A fitted model's guesses (not first-principles results).

1. TlPb3O3F (001) surface (space group #6): ML-r2SCAN specific surface energy 0.14 J m⁻²
2. Ge14Sn14Se72 glass: ML-r2SCAN+rVV10 (remark: a learned potential made the glass) material density 4.51 g/cm^3
3. ZnInAsS (space group #81), vacancy on the As sublattice, in the growth that favours it most: ML-r2SCAN with HSE06 band edges (remark: further charges may be stable) defect formation energy at mid-gap 1.60 eV
4. Na4Cu6Mg2As4Se13 (space group #121): ML-HSE06 estimated band gap 1.62 eV
5. iridium diarsenide (IrAs2) (space group #13): ML-HSE06 ε_∞ 16.4
6. Cr (space group Im-3m), dilute Ga solute: ML-r2SCAN E_sol relative to the pure solute element -0.15 eV
7. Ca5AuTe4 (310) surface (space group #87): ML-r2SCAN work function φ 3.08 eV
8. Cs8Sb2Po (100) surface (space group #71): ML-r2SCAN+rVV10 specific surface energy 0.25 J m⁻²
9. Ba4Mg3IrPb9 (space group P3): ML-r2SCAN plasma energy 2.32 eV
10. 54.1Al2O3-36.1SiO2-9.8Y2O3 glass (mol%): ML-r2SCAN (remark: a learned potential made the glass) estimated band gap E_g including band-tail states 4.38 eV
11. AuPb (space group #194): ML-r2SCAN compression modulus 74 GPa
12. TlScO2 (space group #194): ML-r2SCAN enthalpy of formation -2.57 eV atom⁻¹
13. amorphous SiO2/HfO2 interface modified by an oxide layer of 75 at.% La and 25 at.% B on a cation basis: ML-r2SCAN (remark: a learned potential made the glass; this method failed a lab check; the HfO2 is largely crystalline) threshold-voltage change (ΔV_TH) -0.548 V
14. amorphous SiO2/HfO2 interface modified by an oxide layer of 50 at.% Ga and 50 at.% Rb on a cation basis: ML-r2SCAN (remark: a learned potential made the glass; this method failed a lab check; the HfO2 is largely crystalline) threshold-voltage change (ΔV_TH) -1.015 V
15. Si3Ru3Rh2 (11-20) surface (space group #160): ML-r2SCAN E_ad of N using r²SCAN -0.40 eV
16. Pn-3m SiC2N4(100) on Fm-3m PbSe(110), fit 3: ML-r2SCAN+rVV10 with HSE06 band edges valence-band edge of SiC2N4 above that of PbSe -2.23 eV
17. CeScO3 (space group Pnma): ML-r2SCAN+U electron band mass 12.4 m0
18. 57.5Ta2O5-42.5GeO2 glass (mol%): ML-r2SCAN (remark: a learned potential made the glass) total dielectric constant (electronic + ionic) 14.5
19. ScAl7N8 (space group #156): ML-r2SCAN (remark: without LO-TO splitting) highest optical phonon frequency at Γ 796 cm⁻¹
20. single-layer GaTe/Hf(0001) interface: ML-r2SCAN+rVV10 with HSE06 band edges (remark: this method failed a lab check) Schottky barrier to the conduction band 0.73 eV
21. film of TiAl(101) on ScB2(10−11): ML-r2SCAN+rVV10 (remark: this method failed a lab check) work of separation (WoS) 3.21 J m⁻²
22. In0.4375Ga0.5625P/AlAs0.1875Sb0.8125 on GaAs(110): ML-HSE06 with spin–orbit coupling (remark: this method failed a lab check) conduction-band edge of AlAs0.1875Sb0.8125 above that of In0.4375Ga0.5625P -0.33 eV
23. MnS (space group P63mc), Mn on S's site: ML-HSE06 (remark: further charges may be stable) (+/0) defect level above the top of the valence band 1.87 eV
24. B0.79Y0.21O0.797N0.468 glass: ML-r2SCAN (remark: a learned potential made the glass) estimated band gap E_g including band-tail states 3.34 eV
25. Lu3Tc/a-SiO2 interface: ML-r2SCAN (remark: a learned potential made the glass; this method failed a lab check) eWF 3.26 eV
26. Sr5Nb2O10 (100) surface (space group #36): ML-r2SCAN specific surface energy 0.78 J m⁻²
27. hafnium(IV) carbide (HfC) (space group #63), (010) slab: ML-PBEsol work function φ 4.26 eV
28. Cd2HgSrSe4 (space group #121): ML-r2SCAN and r2SCAN+rVV10 static ε_r 13.1
29. 71.8GeO2-28.2Bi2O3 glass (mol%): ML-r2SCAN (remark: a learned potential made the glass) total dielectric constant (electronic + ionic) 15.1
30. K3Ge2SbTe3S3 (space group #12): ML-HSE06 estimated band gap 1.61 eV
31. Ba3Ga2O6 (0001) surface (space group #148): ML-r2SCAN specific surface energy 0.66 J m⁻²
32. CaMg7Al14Ga2O32 (space group #2): ML-r2SCAN estimated band gap 5.38 eV